Calculated results with some random noise added

| Compound | Symmetry | System | Theory | Remark | Result |
|---|---|---|---|---|---|
| monoclinic HfO2 | P21/c | C at an O site paired with W substituting for Hf | approximate HSE06 | C_O–W_Hf(+5) has rearranged away from the named sites; the host may rearrange around C_O–W_Hf(+4); C_O–W_Hf can rearrange into a lower defect | +5/+4 level, VBM-referenced 1.96 eV |
| α-quartz SiO2 | - | nearest-neighbor pair of a magnesium atom occupying a silicon site and aluminum substituting for silicon | approximate HSE06 | Al_Si–Mg_Si(-3) may not be converged | transition level above valence band (-2/-3) 4.69 eV |